Surrogate-model predictions

Formula, Space group, System, Functional, Remark, Result
diamond-cubic germanium, "Fd-3m, no. 227", substitutional N impurity neighboring an interstitial F atom, ML-estimated hybrid DFT (HSE06), shallow levels aren't counted, (0/2−) transition level above the valence band 0.75 eV
IGZO (InGaZnO4), "P2/m, no. 10", "Mg incorporated on the Zn sublattice neighboring an interstitial N atom, ordered alloy phase", ML-predicted hybrid DFT (HSE06), shallow levels aren't counted, (3+/2+) triple donor level above the valence band 0.15 eV